Estimates, from a fitted model

# ML-estimated formation enthalpy [eV/at.]; ML-estimated bulk modulus [GPa]; ML-estimated volume per atom [Å³ per atom]
LuGa2 = -0.63, 82, 19.67
NaSr2O2 = -2.33, 57, 19.61
Y2CO5 = -3.18, 126, 12.08
Te7Cl16 = -0.55, 13.8, 30.0
IrCaP = -1.01, 124, 19.19
TlInO3 = -1.36, 167, 13.42
AuNi2 = 0.02, 179, 12.93
Cs2Li7 = 0.01, 6.2, 36.9
La0.98Nd0.02Te1.85 = -1.59, 59, 31.5
Nb0.87B1.7Ga0.3 = -0.65, 238, 10.14
K2Mo2S7 (P21/c) = -0.84, 16.9, 25.8
Ca3SiI2 = -1.29, 27.6, 32.9
YP2 = -1.18, 82, 20.0
H2NaYbF6 = -3.04, 36.6, 12.04
Sc2Mo3O12 = -2.56, 26.8, 17.22
IrS5Au2 = -0.23, 68, 19.22
MnAg10SeO9 = -0.56, 84, 14.53
Rb3WN3 (Cc) = -0.52, 33.3, 22.5
SrTaN2 = -1.50, 188, 13.26
Rh2VPb = -0.22, 171, 15.51
CaNi6 = -0.14, 136, 13.30
Y2Sb (P4/nmm) = -1.00, 69, 27.7
Rb3Al3H10C11O21 = -1.43, 23.0, 11.83
As7Pt3 = -0.55, 193, 18.08
NaSmO2 (R-3m) = -3.03, 86, 14.71
YAuBr3 = -1.53, 16.9, 30.0
Y7Rh3 = -0.62, 63, 25.6
PtGeO4 = -1.24, 248, 10.19
LuSi3AsO10 = -2.90, 112, 13.00
Tl2Ni = 0.07, 61, 20.3
Sm3TaO7 = -3.67, 143, 13.94
SrSb6 = -0.31, 33.1, 31.7